Surrogate-model predictions

When cubic Ni3Ge(111) on hexagonal ZrB2(0001) is calculated with surrogate r²SCAN+rVV10, the ideal work of separation is 4.74 J/m2.
We ran surrogate r²SCAN+rVV10 on C15 MgCu2(100) on tetragonal Zr3Te(100) and found that its ideal work of separation is 2.49 J/m2.
When cubic BaMoO3(100) on hexagonal Mg(0001) is calculated with surrogate r²SCAN+rVV10, the ideal work of separation is 1.42 J/m2.
We ran surrogate r²SCAN+rVV10 on TaN(10-10) (P-62m) on C15 HfMo2(110) and found that its ideal work of separation is 4.81 J/m2.
When P63/mmc Na3P(10-10) on P41212 TeO2(101) is calculated with surrogate r²SCAN+rVV10, the ideal work of separation is 1.62 J/m2.
When oP10-CrB4(100) on palmierite-type Ba3P2O8(01-15) is calculated with surrogate r²SCAN+rVV10 (remark: this method failed a lab check: work of separation), the ideal work of separation is 1.86 J/m2.
We ran surrogate r²SCAN+rVV10 on Pm-3m Ni3Si(100) on Pa-3 FeS2(100) (remark: this method failed a lab check: work of separation) and found that its ideal work of separation is 2.97 J/m2.
We ran surrogate r²SCAN+rVV10 on ZnTiO3(0001) covered by Pd(111) (remark: this method failed a lab check: a work of adhesion's change between two substrates) and found that its ideal work of separation is 1.26 J/m2.
We ran surrogate r²SCAN+rVV10 on monoclinic NbSb2(001) on SiO2(110) (I-42d) (remark: this method failed a lab check: work of separation) and found that its ideal work of separation is 1.87 J/m2.
When TaN(10-10) (P-62m) on rhombohedral Ni3C(01-12) is calculated with surrogate r²SCAN+rVV10, the ideal work of separation is 4.08 J/m2.
We ran surrogate r²SCAN+rVV10 on hexagonal TaS2(0001) on trigonal GeO2(10-10) (remark: this method failed a lab check: work of separation) and found that its ideal work of separation is 0.56 J/m2.
When cubic TaIr3(111) on cubic InSb(111)A is calculated with surrogate r²SCAN+rVV10 (remark: this method failed a lab check: work of separation), the ideal work of separation is 2.5 J/m2.
We ran surrogate r²SCAN+rVV10 on cubic NaCl(100) on orthorhombic LiC(011) and found that its ideal work of separation is 0.29 J/m2.
When P41212 Ti5Si4(001) on P213 PtAl(110) is calculated with surrogate r²SCAN+rVV10, the ideal work of separation is 3.52 J/m2.
When TiAl-terminated Ti3AlC(111) covered by Ag(111) is calculated with surrogate r²SCAN+rVV10 (remark: this method has passed no lab check, and failed one on pairs that react), the ideal work of separation is 2.82 J/m2.
We ran surrogate r²SCAN+rVV10 on cubic Ti2C(110) on tetragonal Cu2ZnSiTe4(110) (remark: this method failed a lab check: work of separation) and found that its ideal work of separation is 3.4 J/m2.